# Machine-learning estimates for real and hypothetical materials (not first-principles results)

crystal & space group & system & method & remark & result \\
\hline
Al₂CdSe₃S₂ & P1 & - & ML-r²SCAN & - & predicted gap slope with log volume -1.1 eV \\
Nb3Si(AsO4)6 & R3 & - & ML-r2SCAN shifted to the HSE06 gap & - & refractive index at 589 nm (across c) 1.8 \\
MgWS₄ & P2/c & neutral V_W center, W-rich & ML-r²SCAN & - & change of net moment 0.0 μB \\
Na(110) on a β-YF3-type YF₃(111) substrate & - & - & ML-r2SCAN+rVV10 & this method failed a lab check & contact angle 36 degrees \\
Ag₈Mg₄Ge₄VTe₁₅ & Cm & - & ML-HSEsol & - & net magnetic moment 0.06 μB per atom \\
K₄GdNbSe₈ & Amm2 & - & ML-r2SCAN with spin–orbit coupling & - & r2SCAN gap with the coupling 1.1 eV \\
CoGa₃Zr₄ & P4̄3m & - & ML-r²SCAN & - & cohesive energy 5.1 eV/atom \\
Sr2CCoO5 & C2/m & - & ML-r2SCAN+U & - & predicted least direct gap 3.1 eV \\
Au₂Mg₃ & P3̄m1 & - & ML-r²SCAN & - & least unscreened plasma energy over polarisations 6.2 eV \\
Ti₅NbRu₄ & Im3̄ & - & ML-r²SCAN & - & lowest plasmon 11 eV \\
La₂Co₃P₄ & P4̄m2 & - & ML-r²SCAN & - & reflectance (650 nm) 46 % \\
CaGaF₅ & P2₁/c & - & ML-r²SCAN & - & hole Frohlich coupling 19 \\